Values estimated by a neural network (not first-principles results):

crystal  symmetry  system  method  valence band maximum below the vacuum level [eV]
BaSbTe3  P212121  (0 1 0)-oriented surface  ML-r2SCAN meta-GGA  4.95
Al2TeS2  I41md  (1 0 0)-oriented surface  ML-r²SCAN+rVV10  5.62
RhGaO3  Pmc21  (1 1 0)-oriented surface  ML-r2SCAN meta-GGA  5.54
C28H24N2S2  P-1  (2 1 2)-oriented surface  ML-r2SCAN meta-GGA  5.00
Y3CoO6  R-3  (21-34)-oriented surface  ML-r2SCAN meta-GGA  3.86
Ba2O(MoO4)  I4/mcm  (1 1 1)-oriented surface  ML-r2SCAN meta-GGA  4.84
Ca2OS  Pnma  (0 1 0)-oriented surface  ML-r2SCAN meta-GGA  4.16
Zn5Cd2Hg3Se5S5  P1  (101) surface  ML-r2SCAN meta-GGA  6.01